Estimates for ideal, clean interfaces

| Formula | Theory | Remark | Work of separation [J/m²] |
|---|---|---|---|
| P4/nmm BiOCl(001) on F-43m BeTe(100) | estimated r2SCAN+rVV10 | - | 0.66 |
| P42/mnm RuO2(101) on Fd-3m TiW(100) [bcc (100)] | estimated r2SCAN+rVV10 | - | 5.22 |
| F4̄3m AlSb (100) with a P6₃/mmc NiSb (101̄1) overlayer | estimated r2SCAN+rVV10 | this method failed a lab check: work of separation | 2 |
| Im-3m Fe(111) on Fm-3m NaBr(100) | estimated r2SCAN+rVV10 | this method failed a lab check: work of separation | 0.48 |
| Fm3̄m ScS (100) with a R3̄m Bi₄Se₃ (0001) overlayer | estimated r2SCAN+rVV10 | - | 0.72 |
| P6222 NbSi2(10-10) on P212121 Ag2GeO3(011) | estimated r2SCAN+rVV10 | this method failed a lab check: work of separation | 2.84 |
| TiAl (101)/LaB₆ (111) | estimated r2SCAN+rVV10 | this method has passed no lab check, and failed one on pairs that react | 2.81 |
| P6/mmm HfB2(0001) on P63/mmc WS2(0001) | estimated r2SCAN+rVV10 | this method failed a lab check: work of separation | 2.39 |
| CuZn (110)/WB (110) | estimated r2SCAN+rVV10 | this method has passed no lab check, and failed one on pairs that react | 2.94 |
| Pnma YF3(101) on R-3m NaTmS2(0001) | estimated r2SCAN+rVV10 | - | 0.58 |
| F4̄3m BP (110) with a Fm3̄m SnTe (100) overlayer | estimated r2SCAN+rVV10 | - | 0.79 |
| P6₃/mmc LiNbO₂ (0001) with a P6₂22 NbGe₂ (0001) overlayer | estimated r2SCAN+rVV10 | this method failed a lab check: work of separation | 0.96 |